# Predictions of a model fitted to DFT for real and hypothetical materials (not first-principles results)

With ML-DFT-r2SCAN, we obtain for the (111) surface of ScAuAl5 (space group P4/mmm) a workfunction of 4.3 eV.
Calculations on the PdZr (010) surface (space group Pmmn) with ML-DFT-r2SCAN yield a workfunction of 3.9 eV.